Surrogate-model predictions

ML-HSE06 run on gallium antimonide, potassium–vacancy defect pair (K_i–V_Ga) finished: pairing energy (neutral defects, positive means attraction) = 1.29 eV
ML-HSE06 run on 4H-silicon carbide, selenium–antimony defect pair (Se_C–Sb_Si) finished: pairing energy (Sb_Si^+1 + Se_C^+2 -> (Sb_Si-Se_C)^+3, positive means attraction) = -1.45 eV
ML-predicted HSE06 run on monoclinic HfO2 (P21/c), interstitial Cr next to interstitial Li finished: pairing energy (Cr_i^+1 + Li_i^+1 -> (Cr_i-Li_i)^+2, positive means attraction) = -0.09 eV
surrogate HSE06 run on α-aluminum oxide, magnesium–boron defect pair (Mg_Al–B_Al) finished: pairing energy (E_F = E_v + E_g/2, positive means attraction) = 0.21 eV
surrogate HSE06 run on 2H-molybdenum disulphide (P63/mmc), tellurium–fluorine defect pair (Te_S–F_S) finished: pairing energy (F_S^+1 + Te_S^0 -> (F_S-Te_S)^+1, positive means attraction) = 0.2 eV
ML-estimated HSE06 run on 2H-tungsten diselenide (P63/mmc), lithium–oxygen defect pair (Li_i–O_Se) finished: pairing energy (O_Se^0 + Li_i^+1 -> (O_Se-Li_i)^+1, positive means attraction) = 0.01 eV
ML-estimated HSE06 run on hexagonal lanthana (P-3m1), sodium–boron defect pair (Na_La–B_La) finished: pairing energy (neutral defects, positive means attraction) = 0.76 eV
surrogate HSE06 run on rhombohedral LaAlO3 (R-3c), C on La's site next to Nb on La's site finished: pairing energy (C_La^+1 + Nb_La^+2 -> (C_La-Nb_La)^+3, positive means attraction) = 0.81 eV